Machine-learning estimates, not calculations

silicon, S substituting for Si paired with an extra, interstitial Ni atom; estimated HSE06; equilibrium binding energy at the conduction band's bottom: 0.43 eV
4H-CSi, complex formed by a substitutional vanadium impurity at the Si site and a substitutional vanadium impurity at the Si site; ML-estimated HSE06; binding energy of the complex for vanadium_Si′ + vanadium_Si× ⇌ (vanadium_Si-vanadium_Si)′ (> 0 is attractive): 0.41 eV
monoclinic HfO2, substitutional Ta on the Hf site immediately neighbouring interstitial Ni; surrogate HSE06 (remark: shallow levels aren't counted); -1/-2 charge-state transition energy above the VBM: 5.49 eV
α-Al2O3, Sn on Al's site next to a vacancy of Al; ML-predicted HSE06; energy released by the reaction Sn_Al(+1) + v_Al(-2) → Sn_Al–v_Al(-1): 1.45 eV
monoclinic ZrO2 (P21/c), Ga on the Zr site paired with a Zr vacancy; ML-predicted HSE06; fixed-charge binding energy for Ga_Zr(+1) + v_Zr(0) → Ga_Zr–v_Zr(+1): 1.22 eV
wurtzite GaN, Re at a site normally held by Ga and Al on the Ga sublattice on neighbouring sites; ML-predicted HSE06 (remark: shallow levels aren't counted); +2/+1 thermodynamic level below the CBM: 1.62 eV